Task: estimate the ML model of the study of adsorption in HSE06 (starting from r2SCAN's structures) result for a (103) slab of NbPd9Sn2 (P4/mmm).
Answer: HSE06 adsorption energy of S -2.04 eV

Task: estimate the ML-DFT-r2SCAN result for SiO2/HfO2 (amorphous, oxide dipole layer with Ca/Ge = 75/25) (remark: a learned potential made the glass; this method failed a lab check; the HfO2 is largely crystalline).
Answer: V_t shift -0.689 V